# Approximate values from a learned model (not first-principles results)

When tetragonal InGaSb2 (indium gallium antimonide) (P-4m2) is calculated with ML-DFT-HSE06, the real part of the refractive index is 3.8.